Estimates from a network trained on simulations.

the a-SiO2/a-HfO2 interface with W–Y oxide interlayer (cation ratio 75:25) was studied in ML-r2SCAN (remark: a learned potential made the glass; this method failed a lab check; the HfO2 is largely crystalline), where its threshold voltage shift ΔVth equals -0.220 V.
Within ML-r²SCAN+rVV10 with HSE06 band edges, the SrF2(110) (fluorite type)–Pt(111) interface is found to have an n-type Schottky barrier height of 5.29 eV.
O8Ta2W (Fmmm) was studied in ML-r²SCAN+U and PBEsol+U, where its static εr equals 41.5.
Within ML-r²SCAN with HSE06 band edges, Ca vacancy in CaCoTeO6 (C2) (in the growth that favours it most) (remark: further charges may be stable) is found to have a formation energy for EF in the middle of the band gap of 3.70 eV.
Within ML-r2SCAN, the B2Fe2OsY (10-14) surface (R3m) is found to have a WF of 3.80 eV.
the a-Ti0.6Hf0.4O2/InP interface was studied in ML-r²SCAN with hybrid band edges (remark: a learned potential made the glass; this method failed a lab check), where its Ec(insulator) - Ec(semiconductor) equals 1.56 eV.
Within ML-PBE0, Na2Rb3KTa2O8 (P1) is found to have a static εr of 7.4.
Within ML-r²SCAN+rVV10, amorphous In60Nb21Fe19 oxide (remark: a learned potential made the glass) is found to have a mass density ρm of 6.15 g/cm^3.